Estimates from a network trained on simulations for possibly hypothetical materials:

We ran ML-r²SCAN with HSE06 band edges on Vac_O in TbMoO4Cl [C2/m] (remark: further charges may be stable; 4f levels left out) and found that its (1-/0) defect level above the top of the valence band is 3.74 eV.
We ran ML-HSE06 on Sb-Te-As-Si glass (29 at.% Te, 17 at.% As and 12 at.% Si, balance Sb) (remark: a learned potential made the glass) and found that its predicted energy gap excluding band tails is 1.29 eV.
When MnSb2S4 [Cc] is calculated with ML-r2SCAN, the predicted energy gap is 1.38 eV.
We ran ML-r²SCAN+rVV10 on Au(111) [Fm-3m] deposited on SrSi6N8(100) [Imm2] (remark: this method failed a lab check) and found that its work of separation per unit area is 1.45 J/m2.
We ran ML-r²SCAN+U on barium cobalt protactinium oxide (BaCoPaO5) [C2/c] and found that its predicted energy gap is 1.68 eV.
When amorphous Ge19As65Se16 is calculated with ML-r²SCAN+rVV10 (remark: a learned potential made the glass), the Young's modulus is 30.8 GPa.
When Vac_Zr⁰ in calcium zirconium oxide (Ca2ZrO4) [Pbam] (Zr-rich limit) is calculated with ML-r2SCAN, the energy of formation is 16.05 eV.
When C16H17ClN2O3 [P-1] is calculated with ML-r²SCAN and r²SCAN+rVV10, the static dielectric constant κ is 4.03.
When ordered MgS0.25Se0.75 [P-43m] is calculated with ML-r²SCAN+rVV10, the formation enthalpy is -1.49 eV atom⁻¹.
When the Ti-Fe-Al compound Ti4Fe3Al [P4/mmm] is calculated with ML-r2SCAN, the bulk elastic modulus is 134 GPa.
We ran ML-r²SCAN+rVV10 on Se-Ge-Sb-As glass (24 at.% Ge, 15 at.% Sb and 9 at.% As, balance Se) (remark: a learned potential made the glass) and found that its mass per unit volume is 4.79 g/cc.
We ran ML-r2SCAN on La3Cu8Ag2Ru [P-1] and found that its predicted energy gap is 0.00 eV.
We ran ML-r2SCAN on zirconium titanium silicide (Zr2Ti3Si3) [P2/m] and found that its formation enthalpy is -0.81 eV atom⁻¹.
When the Nd-Ni-Ga compound NdNi4Ga [Cmmm] is calculated with ML-r2SCAN, the plasma frequency ωp is 3.87 eV.
When Fe-P-Nb glass (35 at.% P and 6 at.% Nb, balance Fe) is calculated with ML-r2SCAN (remark: a learned potential made the glass), the formation energy per atom is -0.23 eV atom⁻¹.
When Ta3GeAl2Se [Fd-3m] is calculated with ML-r2SCAN, the predicted energy gap is 0.00 eV.
When BaPdO2 [Cmcm] is calculated with ML-r2SCAN (remark: without LO-TO splitting), the ω_max(Γ) is 560 1/cm.
When a CuBS2(110) [I-42d]/CuGaS2(110) [I-42d] stack is calculated with ML-r²SCAN+rVV10 with HSE06 band edges, the VBO (CuBS2 relative to CuGaS2) is -0.19 eV.
When Nb5SbSe3 [Cm] is calculated with ML-r²SCAN+rVV10, the bulk elastic modulus is 114 GPa.
We ran ML-r²SCAN+rVV10 on amorphous W48La27Si15Zr10 oxide (remark: a learned potential made the glass) and found that its formation energy per atom is -2.85 eV atom⁻¹.
When the Na-Ti-Bi compound NaTiBi [I4/mmm] is calculated with ML-r²SCAN+rVV10, the predicted energy gap is 0.00 eV.
When MgNi3P12O36 [Pccn] is calculated with ML-r2SCAN, the static dielectric constant κ is 6.6.
When In0.5Al0.5As/AlSb on GaSb(001) is calculated with ML-HSE06 + spin-orbit coupling (remark: this method failed a lab check), the VBO (In0.5Al0.5As relative to AlSb) is -0.33 eV.
We ran ML-r²SCAN+rVV10 on gallium titanium silicide (GaTiSi) [P4/nmm] and found that its formation enthalpy is -0.47 eV atom⁻¹.